These calculated values have been blurred a little, so none is exact

approximate HSE06 gives Si on Hf's site next to Si on Hf's site in HfZrO4 in Pc (an ordered alloy) a transition level below conduction band (+1/0) of 5.03 eV.
approximate HSE06 predicts that Al at a La site in hexagonal La2O3 has a CBM-referenced depth of ε(0/-1) of 0.85 eV.